Output of a DFT surrogate for known or invented materials (not first-principles results):

Formula & Space group & Case & Method & Remark & Result \\
\hline
orthorhombic perovskite-structured LaScO$_3$(100) with a Ru(0001) overlayer & - & - & ML-r2SCAN+rVV10 with HSE06 band edges & - & electron barrier 2.36 eV \\
cubic Y$_4$C$_3$ & I$\bar{4}$3d & Y vacancy migration, ion charge: 3, path: the easiest & ML-HSE06 on a learned potential's paths & - & migration barrier 0.79 eV \\
K2SbAsH2Se6 & P1 & - & ML-r2SCAN+rVV10 & - & mean electron effective mass 0.77 m_e \\
CoGa on an AlN(0001) substrate & - & - & ML-DFT-r2SCAN & - & interface energy 1.77 J/m² \\
amorphous Se$_{44}$As$_{33}$Te$_{12}$Sb$_7$Ge$_4$ & - & - & ML-r2SCAN+D3 & a learned potential made the glass & predicted gap without tail states 1.48 eV \\
Mn5PdPt4 & C2/m & (11-1) surface & ML-DFT-r2SCAN & - & surface energy 1.96 J/m2 \\
amorphous Al72As28 oxynitride with 28% N & - & - & ML-DFT-HSE06 & a learned potential made the glass & predicted gap with tail states 3.80 eV \\
InAs$_{0.9375}$P$_{0.0625}$/InP heterojunction, coherently strained to (001)-oriented GaAs & - & - & ML-HSE06 + spin-orbit coupling & this method failed a lab check & electron barrier from the first layer into the second 0.44 eV \\
rhombohedral BiAsOBr & R$\bar{3}$m & - & ML-DFT-r2SCAN & - & shear modulus 13.2 GPa \\
orthorhombic SrMg(CO$_3$)$_2$ & Pmc2$_1$ & O self-interstitial, at the allowed chemical potentials that minimize its formation energy & ML-r2SCAN with HSE06 band edges & further charges may be stable & formation energy with Fermi level in mid gap 1.57 eV \\
MgAgZn2 & Fm-3m & - & ML-DFT-r2SCAN & - & phonon-limited resistivity at 300 K 5.4 μΩ cm \\
Mg4V3O10 & I4/mmm & (001) surface & ML-RPBE & - & adsorption energy of CO by RPBE -0.17 eV \\
rhombohedral RbAl(CO$_3$)$_2$ & R$\bar{3}$ & (0001) surface & ML-DFT-r2SCAN & - & ionization energy 4.10 eV \\
triclinic Ga$_4$Cu$_9$Ni$_{18}$Ir & P$\bar{1}$ & - & ML-DFT-r2SCAN & - & plasma frequency 3.39 eV \\
monoclinic SrLa$_2$TeMoO$_6$ & Pm & vacancy on the O sublattice & ML-DFT-HSE06 & further charges may be stable & transition level above valence band (+1/0) 1.23 eV \\
tetragonal GeBi & P4/nmm & (Bi_Ge + Ge_Bi) defect complex, charge: 0 & ML-r2SCAN+rVV10 & - & energy to exchange two nearby atoms 0.49 eV \\
trigonal U$_2$Tl$_6$Ge$_3$BiTe$_{12}$ & P3m1 & - & ML-r2SCAN+rVV10 & - & mean electron effective mass 3.8 m_e \\
amorphous Ta$_{0.7}$Hf$_{0.3}$O$_{2.35}$–Ge$_7$Sn interface & - & - & ML-r2SCAN with hybrid band edges & a learned potential made the glass; this method failed a lab check & electron barrier 2.24 eV \\
tetragonal tungsten bronze K$_2$LaTa$_5$O$_{15}$ & - & - & ML-DFT-r2SCAN & - & hole mass 2.94 m_e \\
monoclinic VInRuO$_6$ & Pc & - & ML-r2SCAN+U & without LO-TO splitting & highest zone-center phonon frequency 783 cm-1 \\
Al3Sb on amorphous Al2O3 with 7 O/nm² between them & - & - & ML-DFT-r2SCAN & a learned potential made the glass; this method failed a lab check & effective work function 3.75 eV \\
rhombohedral Ti$_5$Sn$_2$C$_3$ & R$\bar{3}$m & - & ML-DFT-PBEsol & - & shear modulus 115 GPa \\
cubic Fr$_2$LiLaI$_6$ & Fm$\bar{3}$m & - & ML-DFT-HSE06 & - & predicted band gap 4.11 eV \\
Co4V2O9 & P-3c1 & - & ML-r2SCAN+U & without LO-TO splitting & highest zone-center phonon frequency 737 cm-1 \\